Wherever a method is named below, the value is a machine-learned estimate of what it would give, not a calculation or measurement. Some random noise has been added.

At the surrogate HSE06 level, the neutral-pair binding energy for the Sr-on-Si substitution and substitutional Bi on the Si site side by side in SiGe, ordered as zinc blende (the real alloy is random) is 0.55 eV.
In this work, the binding energy (separated minus paired, all defects neutral) for an interstitial Ag atom directly beside Nb substituting for Ge in SiGe, ordered as zinc blende (the real alloy is random) at the surrogate HSE06 level is 2.0 eV.
Here the capture energy (drop in energy on adding one neutral interstitial to the neutral cluster) for the Zr interstitial held at a dopant-vacancy complex of composition CV in germanium is given by surrogate HSE06 as 4.5 eV.
For a substitutional Cr atom and Na at an interstitial site in adjacent positions in the silicon lattice, we find the surrogate HSE06 binding energy (neutral pair relative to its separate neutral parts, positive if bound) to be 1.8 eV.
The capture energy (drop in energy on adding one neutral interstitial to the neutral cluster) for an interstitial B atom added to a vacancy decorated with four Sn on adjacent substitutional sites in germanium, according to surrogate HSE06, is about 4.7 eV.
We report the surrogate HSE06 defect-defect binding energy for one Sc atom in an interstitial position with a single P atom replacing Si as its nearest neighbour in SiGe, ordered as zinc blende (the real alloy is random) (remark: all defects neutral) as 0.7 eV.
The surrogate HSE06 value of the interstitial trapping energy (energy before capture minus energy after, neutral charge states throughout) for Ge containing a single Ni interstitial attached to the vacancy-dopant cluster BeV is 2.9 eV.
